Predictions of a model fitted to DFT for possibly hypothetical materials (not simulated directly):

| Compound | Space group | Method | G [GPa] |
|---|---|---|---|
| Ca<sub>3</sub>ZrIr<sub>8</sub> | R3m | ML-r2SCAN meta-GGA | 78 |